Surrogate-model predictions

Within surrogate r2SCAN, O migration by the vacancy mechanism in TiN in Fm-3m (rock-salt, on Ti's site, paired with a vacancy of Ti) is found to have a migration barrier of 4.23 eV. The manganese–tantalum complex (MnGa–TaGa) in gallium phosphide was studied in ML-HSE06, where its pairing energy ((Mn$_{Ga}$–Ta$_{Ga}$)′ from Mn$_{Ga}$′ + Ta$_{Ga}^{×}$, positive if bound) equals 0.29 eV. Within ML-HSE06, the bromine–silicon complex (BrF–SiCa) in calcium fluoride in Fm$\bar{3}$m is found to have a pairing energy ((Br$_{F}$–Si$_{Ca}$)′′′′ from Br$_{F}$′ + Si$_{Ca}$′′ + e⁻, positive if bound) of 1.62 eV. Within ML-HSE06, the aluminum–beryllium complex (Al$_{Zr}$–Be$_{i}$) in ordered Hf$_{0.5}$Zr$_{0.5}$O$_2$ in Pc (long-range-ordered alloy) is found to have a pairing energy ((Al$_{Zr}$–Be$_{i}$)′ from Al$_{Zr}$′ + Be$_{i}^{×}$, positive if bound) of 0.55 eV. The silicon–copper complex (Si$_{Zr}$–Cu$_{i}$) in monoclinic zirconia was studied in surrogate HSE06 (remark: shallow levels aren't counted), where its (+2/+1) double donor level above the valence band equals 2.5 eV. Within ML-estimated HSE06, the silver–antimony complex (AgSi–SbSi) in zincblende Si$_{0.5}$Ge$_{0.5}$ (long-range-ordered alloy) is found to have a pairing energy ((Ag$_{Si}$–Sb$_{Si}$)$^{•}$ from Ag$_{Si}^{×}$ + Sb$_{Si}^{•}$, positive if bound) of 0.03 eV. The tellurium–carbon complex (Te$_{S}$–C$_{i}$) in 2H-tungsten disulfide was studied in ML-HSE06, where its pairing energy (E$_F$ at the CBM, positive if bound) equals 0.12 eV. The nickel–nitrogen complex (Ni$_{Hf}$–N$_{i}$) in monoclinic hafnium oxide in P2$_1$/c was studied in surrogate HSE06, where its pairing energy (neutral defects, positive if bound) equals 3.67 eV. Ge on Ga's site next to interstitial vanadium (V, which isn't a vacancy) in zinc-blende GaAs in F-43m was studied in ML-predicted HSE06 (remark: shallow levels aren't counted), where its (+1/0) donor level below the conduction band equals 0.16 eV. Interstitial niobium diffusion in rhombohedral lanthanum aluminate in R$\bar{3}$c (doubly positive) was studied in estimated r2SCAN, where its migration barrier equals 2.17 eV. Within ML-HSE06, N on Si's site next to interstitial Na in diamond cubic Si in Fd-3m is found to have a pairing energy ((N$_{Si}$–Na$_{i}$)$^{×}$ from N$_{Si}$′ + Na$_{i}^{•}$, positive if bound) of 1.16 eV. Diffusion of the As$_{O}$-Vac$_{O}$ complex in magnesium oxide (singly negative) was studied in surrogate r2SCAN, where its migration barrier equals 4.88 eV.